Read every value below as a machine-learned estimate of what the stated method would give, not as a calculation or measurement. Some random noise has been added.

For reference, the ML-estimated r2SCAN+rVV10 impurity-modified work of separation for Cd(0001)/SiC(110) (zinc blende structure) with an amount of Zr equivalent to 1.00 ML between film and substrate (remark: this method failed its lab check) is 2.6 J/m².
For a single F interstitial at the interface of ZrSi2 on SiGe(110) (remark: an idealized interface), ML-estimated r2SCAN gives the segregation energy (dopant energy at the best interface site minus that inside the semiconductor) as -0.8 eV.
Going by ML-estimated HSE06, the binding energy (drop in energy from two distant neutral defects to one neutral pair) for the first-neighbour pair formed by the Cr_Ge substitutional defect and the Co_Si substitutional defect in SiGe should be 1.2 eV.
In the case of C occupying one Si site at the Ir2Si (Co2Si type)/Si(110) interface (remark: an idealized interface), the segregation energy (dopant energy at the best interface site minus that inside the semiconductor) from ML-estimated r2SCAN is about -0.42 eV.
When the vacancy-dopant cluster TeInV in silicon (remark: all defects neutral) is treated with ML-estimated HSE06, the overall binding energy is 4.8 eV.
ML-estimated r2SCAN puts the interface segregation energy for the Al interstitial at the interface of La4Rh3 (relaxed from COD 1541074) on Si(111) (remark: an idealized interface) at -3.0 eV.
Note that the ML-estimated HSE06 defect-pair binding energy (all species neutral, positive for attraction) for an extra Fe atom between lattice sites paired with the Ti-on-Si substitution at nearest-neighbour distance in silicon is about 1.4 eV.
In ML-estimated r2SCAN+rVV10, the relaxed interfacial work of separation associated with Cr(110) on B-type pentoxide-type Ta2O5(111) with 1.3e15 atoms/cm² of H trapped beneath the film (remark: this method failed a lab check: a work of adhesion's change between two substrates) is about 0.5 J/m2.
We report the ML-estimated HSE06 complex binding energy (sum of the two neutral formation energies minus that of the neutral pair) for the nearest-neighbour pair of substitutional Cl on the O site and one Sc atom in an interstitial position in Cu2O (Pn-3m) as 0.5 eV.
